Machine-learning estimates, not calculations

Calculations on the P6/mmm LaGa₂(101̄2)/Fm3̄m Cu(111) interface with surrogate r²SCAN+rVV10 yield a work of separation (WoS) of 2.2 J/m2.
With surrogate r²SCAN+rVV10, we obtain for the Pnma Sb₂Se₃(100)/Pm3̄m PbTiO₃(100) interface a work of separation (WoS) of 0.4 J/m2.
With surrogate r²SCAN+rVV10, we obtain for the P3₁21 AlPO₄(0001)/R3̄m LiCoO₂(0001) interface a work of separation (WoS) of 2.4 J/m2.
With surrogate r²SCAN+rVV10, we obtain for the Pm3̄m Cu₃Au(111)/Pm3̄m TmIn₃(100) interface a work of separation (WoS) of 2.4 J/m2.
With surrogate r²SCAN+rVV10, we obtain for the Fddd RuGa₂(001)/R3̄m BaSiF₆(112̄0) interface a work of separation (WoS) of 0.5 J/m2.
Calculations on the P6/mmm ZrB₂(0001)/R3̄m NaScO₂(101̄1) interface with surrogate r²SCAN+rVV10 (remark: this method failed a lab check: work of separation) yield a work of separation (WoS) of 1.7 J/m2.
With surrogate r²SCAN+rVV10, we obtain for the P6̄2m TaN(101̄0)/I4₁md NbP(101) interface a work of separation (WoS) of 3.3 J/m2.
With surrogate r²SCAN+rVV10, we obtain for the Cmcm CrB(010)/Fm3̄m K₂Te(111) interface (remark: this method failed a lab check: work of separation) a work of separation (WoS) of 0.5 J/m2.